The following values are all machine-learning estimates of the named functional's results, rather than calculations or measurements. Some random noise has been added.

We consider an extra O atom between lattice sites located at the Ge(100)/LaRu2 (relaxed from COD 1523459) boundary (remark: an idealized interface), for which the ML-r2SCAN best-site segregation energy (interface minus semiconductor interior) is -2.47 eV.
In the case of a substitutional P atom located at the Si(100)/Nb3Rh (relaxed from COD 1538197) boundary (remark: an idealized interface), the energy of segregation (dopant at the optimal interface site minus dopant in the semiconductor) from ML-r2SCAN is -0.6 eV.
Question: For Sc at an interstitial site at the plane of contact between La and SiGe(110) (remark: an idealized interface), what is the bulk-to-interface segregation energy in ML-r2SCAN? Answer: -2.0 eV.
Result for one B atom in an interstitial position placed at the a-Y2O3-on-SiGe(100) interface (remark: an idealized interface; a learned potential made the glass), ML-r2SCAN level, segregation energy (dopant energy at the best interface site minus that inside the semiconductor): about -1.90 eV.
For the Ru2Si/Ge(110) heterointerface hosting Se substituting for Ge (remark: an idealized interface), the bulk-to-interface transfer energy (dopant energy at the best interface site minus that in the semiconductor) expected from ML-r2SCAN is -2.5 eV.
The table lists the ML-r2SCAN segregation energy per dopant atom for the Fe interstitial at the interface that Si(100) forms with Na (remark: an idealized interface) as -1.40 eV.
Checked the ML-r2SCAN best-site segregation energy (interface minus semiconductor interior) for interstitial Li placed at the a-Al0.9Mg0.1O1.45-on-SiGe(100) interface (remark: an idealized interface; a learned potential made the glass) and got -2.6 eV.
Our ML-r2SCAN estimate of the dopant segregation energy (positive if the dopant prefers the semiconductor interior to every interface site) for Al substituting for Si sitting between the CaGe2 film and the Si(111) surface (remark: an idealized interface) is -0.39 eV.
The segregation energy (final minus initial energy as the dopant leaves the semiconductor interior for the best interface site) obtained with ML-r2SCAN for the ZrVSi/SiGe(110) interface with the Hf_i defect (remark: an idealized interface) is about -2.9 eV.
Note on a single W interstitial sitting between the NiGa film and the SiGe(110) surface (remark: an idealized interface): dopant segregation energy with ML-r2SCAN is -2.55 eV.
For an extra Sc atom between lattice sites at the boundary between SiGe(100) and a film of a-Al0.9Mg0.1O1.45 (remark: an idealized interface; a learned potential made the glass), the best-site segregation energy expected from ML-r2SCAN is -3.47 eV.
The entry for interstitial Co at the boundary between Si(110) and a film of Ni2Ge (remark: an idealized interface) records the ML-r2SCAN segregation energy as about -2.0 eV.
Method: ML-r2SCAN; property: best-site segregation energy (interface minus semiconductor interior); structure: the Ga-on-Si substitution in the interfacial region of Cu/Si(111) (remark: an idealized interface); value: about -0.9 eV.
The dopant segregation energy obtained with ML-r2SCAN for one Hf atom in an interstitial position at the boundary between Si(100) and a film of a-Ta0.7La0.3O2.2 (remark: an idealized interface; a learned potential made the glass) is -3.78 eV.
For N at an interstitial site at the interface between Mg and Si(111) (remark: an idealized interface), the ML-r2SCAN minimum segregation energy (interface minus semiconductor interior, at the most favourable site) is -2.8 eV.
